A fitted model's guesses for materials that may not exist

compound, space group, functional, elastic stiffness C66 [GPa]
MnPd4Ag3, I4/mmm, ML-r2SCAN meta-GGA, 43
BeP2 (beryllium diphosphide), C2/c, ML-r2SCAN meta-GGA, 82
N2Pt6Ga, C2/m, ML-r2SCAN meta-GGA, 75
AsPH2O4, Pbca, ML-r2SCAN+rVV10, 15
Ti5Re4Ni, P4/mmm, ML-r2SCAN meta-GGA, 75
HfP2Se6, Fdd2, ML-r2SCAN+rVV10, 6
ReTc2Si, P4/mmm, ML-r2SCAN meta-GGA, 181
SrZnGa6FeCo3, P4/m, ML-r2SCAN meta-GGA, 48